# Values estimated by a neural network for possibly hypothetical materials (not first-principles results)

When Sc4InBi2SbIr2S5 (space group P2/m) is calculated with ML-r2SCAN+rVV10, the Drude plasma frequency is 2.9 eV.
We ran ML-r2SCAN+rVV10 with HSE06 band edges on the β-YF3-structured YF3(010)/Zn(0001) interface and found that its electron Schottky barrier is 3.6 eV.
When a-La0.7Ga0.3O1.5 deposited on Si is calculated with ML-r2SCAN with hybrid band edges (remark: a learned potential made the glass; this method failed a lab check), the CBM of La0.7Ga0.3O1.5 relative to Si is 1.6 eV.
We ran ML-r2SCAN+rVV10 with HSE06 band edges on Fm-3m AgCl(111) on P63mc ZnO(0001)A and found that its VBM of AgCl relative to ZnO is 0.5 eV.